Estimates from a network trained on simulations for materials that may not exist.

formula & symmetry & functional & conduction-band polaron binding energy [meV] \\
\hline
Mo$_{5}$MnTbS$_{8}$ & P1, triclinic & ML-r2SCAN+rVV10 and r2SCAN & 24 \\
Ga2SiO5 & C2/c & ML-DFT-r2SCAN & 131 \\
Mo$_{3}$Li$_{3}$Sr$_{2}$O$_{9}$F$_{9}$ & P1, triclinic & ML-DFT-r2SCAN & 380 \\
orthorhombic BaCaTa2O7 & Immm & ML-DFT-r2SCAN & 195 \\
MoNaO$_{3}$F & P2$_{1}$/m, monoclinic & ML-DFT-r2SCAN & 341 \\
As4S4 & C2/c & ML-DFT-r2SCAN & 11 \\
CuZn2GaS4 & I-42m & ML-DFT-r2SCAN & 18 \\
orthorhombic CaHfTe3 & Pnma & ML-DFT-r2SCAN & 21 \\
KAl7Si2F30 & C2/c & ML-DFT-r2SCAN & 258 \\
CrMg$_{2}$CaN$_{4}$ & P2$_{1}$/c, monoclinic & ML-DFT-r2SCAN & 176 \\
K6CaSe4 & P63mc & ML-r2SCAN+rVV10 and r2SCAN & 50 \\
InMg$_{2}$LiS$_{4}$ & I-42m, tetragonal & ML-DFT-r2SCAN & 46 \\
Zn2Sb2Se6 & R-3 & ML-r2SCAN+rVV10 and r2SCAN & 11 \\
CdBe$_{2}$SiS$_{5}$ & I4$_{1}$/a, tetragonal & ML-DFT-r2SCAN & 46 \\
Ga$_{2}$Ca$_{4}$Si$_{2}$O$_{11}$ & C2, monoclinic & ML-DFT-r2SCAN & 159 \\
CuNa$_{5}$O$_{2}$Se & P4/mmm, tetragonal & ML-DFT-r2SCAN & 98 \\
In$_{2}$CaBa$_{2}$As$_{4}$ & C2/m, monoclinic & ML-r2SCAN+rVV10 and r2SCAN & 13 \\
LaZnS3 & P21/c & ML-DFT-r2SCAN & 64 \\
HfCoSbO$_{6}$ & P-1, triclinic & ML-DFT-r2SCAN & 258 \\
ZrK$_{2}$Cl$_{3}$F$_{3}$ & Cmc2$_{1}$, orthorhombic & ML-DFT-r2SCAN & 329 \\
Cd$_{3}$SrO$_{4}$ & Pmmm, orthorhombic & ML-DFT-r2SCAN & 58 \\
Ce$_{3}$Ba$_{9}$BSe$_{2}$O$_{21}$ & Pm, monoclinic & ML-r2SCAN+rVV10 and r2SCAN & 284 \\
CrSeO4 & P-1 & ML-r2SCAN+rVV10 and r2SCAN & 150 \\
NaZnAs & P63/mmc & ML-DFT-r2SCAN & 8 \\
Cu2AlGaTe2S2 & C2 & ML-r2SCAN+rVV10 and r2SCAN & 7 \\
LuAgTe2 & P-421m & ML-r2SCAN+rVV10 and r2SCAN & 16 \\
MnNH$_{3}$I & Cmc2$_{1}$, orthorhombic & ML-r2SCAN+rVV10 and r2SCAN & 91 \\
C6H6CaBr2N2O & Pc & ML-r2SCAN+rVV10 and r2SCAN & 174 \\
AgSr2GaS4 & I-42m & ML-DFT-r2SCAN & 38 \\
Rb$_{3}$N$_{4}$H$_{12}$Cl$_{3}$ & I-43d, cubic & ML-DFT-r2SCAN & 115 \\
Bi$_{2}$NdO$_{4}$Br & P4/mmm, tetragonal & ML-DFT-r2SCAN & 64 \\
TlSrAgF$_{6}$ & P4$_{2}$nm, tetragonal & ML-DFT-r2SCAN & 143 \\